1. orthorhombic CaYAuSe3 [Cmcm, no. 63]: ML-r2SCANh static dielectric constant 20
2. K3Sc(BO3)2 [P-1]: ML-r2SCAN meta-GGA static dielectric constant 9
3. monoclinic Cu8Tl2O5(PO4)4 [C2, no. 5]: ML-r2SCAN+U and HSE06 static dielectric constant 11
4. cubic Li2CaP2O7 [Im-3, no. 204]: ML-r2SCAN meta-GGA static dielectric constant 7